Properties predicted by machine learning:

Li2CdCl4 (space group P21) by ML-r2SCAN -> effective mass of holes 3.3 m0